Estimated by a model fitted to DFT

Calculations on the nearest-neighbour pair of substitutional Na on the Mg site and Ca occupying one Mg site in rock-salt MgO with estimated HSE06 yield a charge-neutral pair binding energy of 0.24 eV. Calculations on the nearest-neighbour configuration of interstitial Co and the Cr interstitial in monoclinic Ga2O3 with estimated HSE06 yield a binding energy at E_F = mid-gap of -1.01 eV. Calculations on interstitial Cl next to interstitial vanadium (V, which isn't a vacancy) in wurtzite GaN [P63mc] with surrogate HSE06 yield a binding energy (positive if they attract) (Fermi level at mid-gap) of 0.32 eV. With ML-predicted HSE06, we obtain for a complex of S substituting for O and Se in place of one O atom in Hf0.5Zr0.5O2 in hafnia's polar orthorhombic form, with Hf and Zr in alternate (001) planes a binding energy when E_F lies at mid-gap of 0.43 eV. With estimated HSE06, we obtain for one H atom in an interstitial position next to Y occupying one C site in 4H-SiC [P63mc] a binding energy associated with Y_C(0) + H_i(-1) → Y_C–H_i(-1) of 1.24 eV. With ML-estimated HSE06, we obtain for the Co interstitial adjacent to one Te atom in place of a host Si atom in silicon a binding energy (positive if they attract) (Te_Si(+1) + Co_i(+1) → Te_Si–Co_i(+2)) of -0.22 eV. Calculations on the O_N-Be_i pair in β-Si3N4 with ML-predicted HSE06 yield a binding energy (positive if they attract) (O_N(-1) + Be_i(0) → O_N–Be_i(-1)) of 1.81 eV. Calculations on Ag occupying one Si site paired with Sn on the Si sublattice at nearest-neighbour distance in quartz (SiO2) [P3221] with estimated HSE06 yield a binding energy with pair and constituents neutral of 0.48 eV. With ML-predicted HSE06, we obtain for Sc on Ga's site next to Te on P's site in zinc-blende GaP [F-43m] a binding energy in the neutral charge state of 0.07 eV. With ML-HSE06, we obtain for a vacant Cu site as a nearest neighbour of a single Be atom replacing Cu in cuprite (Cu2O) a binding energy with the Fermi level at the valence band's top of 0.81 eV. Calculations on Li on Al's site next to interstitial vanadium (V, which isn't a vacancy) in theta-Al2O3 [C2/m] with surrogate HSE yield a binding energy (positive if they attract) (Li_Al(-2) + vanadium_i(+1) → Li_Al–vanadium_i(-1)) of 1.83 eV. Calculations on a Li atom occupying a Ca site beside Cd at a Ca site in fluorite CaF2 with ML-predicted HSE06 yield a binding energy in the neutral charge state of 0.56 eV. With ML-HSE06, we obtain for a complex of Cl in place of one Te atom and Si replacing a Cd atom in zinc-blende CdTe a charge-neutral pair binding energy of 0.66 eV. With ML-HSE06, we obtain for zirconium on the indium site next to a Mn_i interstitial in bixbyite In2O3 a binding energy (positive if they attract) (Zr_In(+1) + Mn_i(0) → Zr_In–Mn_i(+1)) of 0.05 eV. Calculations on the Ga_N-W_B pair in h-BN [P63/mmc] with ML-predicted HSE06 yield a defect-pair binding energy for Ga_N(0) + W_B(+1) → Ga_N–W_B(+1) of 3.48 eV. Calculations on the nearest-neighbour pair of the Be-on-W substitution and B at a site normally held by W in 2H-WSe2 with surrogate HSE06 yield a neutral binding energy of 0.74 eV.